Estimates from a network trained on simulations for real and hypothetical materials (not simulated directly).

* orthorhombic Zr3Fe2Ga9 in Immm, orthorhombic, neutral point defect V_Zr, Zr-rich limit: ML-r²SCAN energy of formation 2.18 eV
* triclinic Ca11Mg2Al4Ga14Ir in P1, triclinic: ML-r²SCAN predicted band gap 0.00 eV
* monoclinic C12H24Br2CaN6O7 in C2, monoclinic: ML-HSE predicted band gap 5.73 eV
* HfTiMoFe in F-43m: ML-r²SCAN formation energy 0.01 eV atom⁻¹
* amorphous As24S9Se67: ML-HSE (remark: a learned potential made the glass) predicted E_g excluding tail states 2.23 eV
* TlNa2MoF6 in C2: ML-r2SCAN+U hole effective mass m_h* 14.4 m0
* triclinic BiNd28Co3O48 in P-1, triclinic, (101) facet: ML-r²SCAN specific surface energy 0.98 J m⁻²
* orthorhombic CsSmSnS4 in P212121, orthorhombic, point defect Cl_S: ML-DD-RSH-CAM (remark: further charges may be stable; 4f levels left out) (+/0) CTL above the VBM 2.89 eV
* monoclinic CaSiO3 in Cc, monoclinic: ML-r²SCAN r2SCAN high-frequency relative permittivity 2.63
* nickel disilicide (111) contact to 1L antimony telluride: ML-r2SCAN+rVV10 unrelaxed separation energy per unit area 0.59 J m⁻²
* rhombohedral Sc2O3 in R-3c, rhombohedral, neutral point defect V_O, O-rich limit: ML-r2SCAN+U energy of formation 7.21 eV
* rhombohedral Ge3Ba in R-3, rhombohedral: ML-r2SCANh formation energy -0.38 eV atom⁻¹
* largely disordered Lu3Ti on amorphous Al2O3 with 2 O/nm² between them: ML-r²SCAN (remark: a learned potential made the glass) unrelaxed interfacial separation energy per unit area 4.47 J m⁻²
* rhombohedral Mn2CrNbTe6 in R3, rhombohedral: ML-HSE predicted band gap 0.00 eV
* monoclinic CaV2(AsO4)2 in C2/c, monoclinic: ML-HSE predicted band gap 2.96 eV
* hexagonal Np5Ge2Bi2Se3 in P63/mmc, hexagonal: ML-HSE predicted band gap 0.00 eV
* Sr0.5Pb0.5HfO3/PbTiO3 on Ca0.5Pb0.5HfO3(001): an ML model of a dielectric-dependent hybrid + SOC (remark: this method failed a lab check) conduction band offset ΔE_c (positive if lower in Sr0.5Pb0.5HfO3) -1.57 eV
* amorphous Si53Sr47 oxynitride with 17% N: ML-r²SCAN (remark: a learned potential made the glass) per-atom formation energy -2.81 eV atom⁻¹
* CuPd(110)/dititanium nitride (111) (anti-rutile structure) interface: ML-r2SCAN+rVV10 (remark: this method failed a lab check) separation work 3.32 J m⁻²
* amorphous Hf0.76Lu0.24O1.88: ML-r2SCAN+rVV10 (remark: a learned potential made the glass) energy of formation ΔE_f -3.75 eV atom⁻¹
* silver(100) contact to 1L palladium disulfide: ML-r2SCAN+rVV10 unrelaxed separation energy per unit area 0.80 J m⁻²
* tetragonal HgCdTe2(100) [zincblende (110)] on top of rhombohedral NaTmS2(10-14): ML-r2SCAN+rVV10 with HSE06 band edges (remark: 4f levels left out) valence band offset ΔE_v (positive if lower in NaTmS2) 1.21 eV
* LaIn2Sb2 in I4/mmm, In and Sb on each other's sites, charge: 0: ML-r²SCAN swap energy ΔE_swap for two nearby atoms 0.76 eV
* orthorhombic BaMgH4 in Cmcm, orthorhombic: ML-r²SCAN predicted band gap 2.66 eV